Machine-learning estimates, not calculations

crystal, functional, remark, work per unit area to separate the interface into two free surfaces [J m⁻²]
Ti3AlN (100) on top of AgCuS (010), ML-r²SCAN+rVV10, this method failed a lab check: work of separation, 2.59